# Properties predicted by machine learning

[ML-r²SCAN] melt-quenched amorphous Fe–Co–Y (70 at.% Fe, 24 at.% Co and 6 at.% Y) (remark: a learned potential made the glass; the modulus is about 15% above a fully relaxed glass's): Young's modulus = 133 GPa
[ML-r2SCAN+rVV10] glassy ZnTeSiOx (Zn:Te:Si = 56:27:17) (remark: a learned potential made the glass): Young's modulus = 65 GPa
[ML-r2SCAN+rVV10] glassy AlHfSiTiOx (Al:Hf:Si:Ti = 36:31:27:6) (remark: a learned potential made the glass): Young's modulus = 115 GPa
[ML-r2SCAN+rVV10] glassy ZrBBiOx (Zr:B:Bi = 58:26:16) (remark: a learned potential made the glass): Young's modulus = 97 GPa
[ML-r2SCAN+rVV10] amorphous Si84Nb16 at 2.157 g/cm³ (remark: a learned potential made the glass): Young's modulus = 114 GPa
[ML-r2SCAN+rVV10] amorphous Al95Sr5 oxynitride with 41% N (remark: a learned potential made the glass): Young's modulus = 180 GPa
[ML-r2SCAN+rVV10] amorphous Al47Hf25Zr17Ti11 oxide (remark: a learned potential made the glass): Young's modulus = 147 GPa
[ML-r²SCAN] melt-quenched amorphous La–Al (67 at.% La and 33 at.% Al) (remark: a learned potential made the glass; the modulus is about 15% above a fully relaxed glass's): Young's modulus = 37 GPa
[ML-r2SCAN+rVV10] glassy LaAlTiOx (La:Al:Ti = 58:28:14) (remark: a learned potential made the glass): Young's modulus = 90 GPa
[ML-r2SCAN+rVV10] glassy La–Se–S (12 at.% La, 34 at.% Se and 54 at.% S) (remark: a learned potential made the glass): Young's modulus = 16 GPa
[ML-r2SCAN+rVV10] amorphous Si49B25P18Al8 oxide (remark: a learned potential made the glass): Young's modulus = 52 GPa
[ML-r2SCAN+rVV10] amorphous Ta47Hf28Te25 oxide (remark: a learned potential made the glass): Young's modulus = 86 GPa